Estimated by a model fitted to DFT

Calculations on Zr at a site normally held by Zn as a nearest neighbour of Sc at a site normally held by Zn in InGaZnO4 in P2/m (an ordered alloy) with estimated HSE06 yield a binding energy at E_F = mid-gap of -0.45 eV.

Calculations on Fe interstitial carrying total charge +4 in Al2O3 (corundum) with estimated r2SCAN yield a hopping barrier for long-range diffusion of 4.26 eV.

With estimated HSE06, we obtain for a Be dopant on a C site complexed with a vanadium dopant on a Si site in 4H-silicon carbide (remark: shallow levels aren't counted) a transition level above valence band (0/-1) of 1 eV.

With ML-predicted HSE06, we obtain for Pd on Si's site next to Te on Si's site in silicon a fixed-charge binding energy (q = 0) of 1.5 eV.

Calculations on Ag on Cd's site next to interstitial N in zinc-blende CdTe with ML-HSE06 yield a binding energy (positive if they attract) (Ag_Cd(-1) + N_i(+1) → Ag_Cd–N_i(0)) of 0.58 eV.

With estimated HSE06, we obtain for the Mg_Si-Y_Si complex in β-Si3N4 (remark: shallow levels aren't counted) a thermodynamic 0/-1 level above the valence band of 1.09 eV.

With estimated r2SCAN, we obtain for vacancy-mediated Se_O (V_O partner) with charge 0 in Ga2O3 in C2/m (β-phase) a rate-limiting migration barrier of 3.71 eV.

With surrogate HSE06, we obtain for the 1NN complex of the Zn_La substitutional defect with the V_La defect in rhombohedral LaAlO3 (remark: shallow levels aren't counted) a E(+2/+1) − E_VBM of 0.12 eV.